Estimates for ideal, clean interfaces

| compound | method | ideal work of separation [J/m²] |
|---|---|---|
| Cmmm BiTi8O7(010) on Pm-3m Ti3AlC(111) | ML-predicted r²SCAN+rVV10 | 2.7 |
| Au(111) on Cu3Sn(100) | ML-predicted r²SCAN+rVV10 | 2.46 |